# Neural-network predictions for materials that may not exist (not first-principles results)

## amorphous Ta2O5–TiO2–Nb2O5 (40.9 mol% Ta2O5, 48.5 mol% TiO2, 10.6 mol% Nb2O5)
ML-r2SCAN+rVV10 results
remark: a learned potential made the glass
mass density ρm: 6.15 g/cm3

## amorphous In17Sb10Se73
ML-r2SCAN+rVV10 results
remark: a learned potential made the glass
mass density ρm: 5.08 g/cm3